Crystal  Symmetry  System  Method  Remark  Result
RuB2 on 6H-SiC(0001)  -  -  ML-r2SCAN with HSE06 band edges  this method failed a lab check  electron barrier height 1.3 eV
crystalline Sc3VN4 on amorphous ZrO2  -  -  ML-r2SCAN  a learned potential made the glass  work of separation with slabs frozen at the interface geometry 2.1 J/m^2
GaZr₂Co₃  P-3m1  -  ML-r2SCAN  -  estimated band-gap energy 0.0 eV
Ga4Si5Ag3Pt5S4  I4/m  -  ML-r2SCAN  -  estimated band-gap energy 0.0 eV
Sr₆Mg₂Sc₃ZnAu₆(001) surface  P4/mmm  -  ML-r2SCAN  -  H adsorption energy (r2SCAN) -0.5 eV
CoSi₂ (110)/1L-antimonene junction  -  -  ML-r2SCAN+rVV10  -  unrelaxed interfacial cleavage energy 1.4 J/m^2
HoRh (111) deposited on InSb (111)B, lattice match 3  -  -  ML-r2SCAN+rVV10  this method failed a lab check  ideal work of separation 2.8 J/m^2
CoAs3  Im-3  (100) surface, from the bulk band edges  ML-r2SCAN+rVV10  -  ionization energy 4.8 eV